Machine-learning estimates, not calculations

compound & method & remark & work of separation W_sep [J/m^2] \\
\hline
orthorhombic MoP2(010)/tetragonal CsAgO(110) & surrogate r2SCAN+rVV10 & this method failed a lab check: work of separation & 0.57 \\
tetragonal PdHg(101)/tetragonal Ta5Si3(110) & surrogate r2SCAN+rVV10 & - & 3.18 \\
Pm-3n V3Sn(100) on Fm-3m SrO(100) & surrogate r2SCAN+rVV10 & this method failed a lab check: work of separation & 1.58 \\
Al(001) on SrO-ended SrTiO3(001) (cubic perovskite structure) & surrogate r2SCAN+rVV10 & this method failed a lab check: a work of adhesion's change between two substrates & 0.91 \\
P21/c Ca3WO6(10-1) on Pnma YScO3(001) & surrogate r2SCAN+rVV10 & - & 2.98 \\
C15 YPt2(110)/β′-NbRu(101) & surrogate r2SCAN+rVV10 & - & 3.64 \\
hexagonal PtSb(10-11)/cubic TiRu(100) & surrogate r2SCAN+rVV10 & - & 4.11 \\
rock-salt LaBi(100)/tetragonal TaAs(103) & surrogate r2SCAN+rVV10 & - & 1.07 \\